Machine-learning estimates for known or invented materials:

ML-HSE06 gives UHfO4 (P21) a predicted bandgap of 2.7 eV.
ML-DD-r2SCANH with spin-orbit coupling gives Li4PaTe2Se2 (P1) a predicted bandgap of 2.3 eV.
ML-HSE06 predicts that CsPu(SO4)2 (P-1) has a predicted bandgap of 3.8 eV.
ML-HSE06 gives TaTiF4 (P4/nmm) a predicted bandgap of 1.2 eV.
ML-HSE06+D3 gives AlSbO2S (Pnma) a predicted bandgap of 2.6 eV.
ML-HSE06 gives ordered Sc0.25Al0.75N (P3m1) a predicted bandgap of 4.7 eV.
ML-HSE06 predicts that Nd2Sn6S3O18 (P1) (remark: 4f levels left out) has a predicted bandgap of 3.9 eV.
ML-HSE06 gives K2NaCrBr6 (Fm-3m) a predicted bandgap of 2.9 eV.
ML-HSE06 gives LiInSi2As4 (I-4) a predicted bandgap of 1.8 eV.
ML-HSE06 predicts that NaGa3HO5 (C2/m) has a predicted bandgap of 4.4 eV.
ML-GW (G0W0 from HSE06) predicts that Ce6Si11S27N2O (P2/c) has a predicted bandgap of 3.6 eV.
ML-HSE06 gives Y3SBr7 (P3m1) a predicted bandgap of 4.3 eV.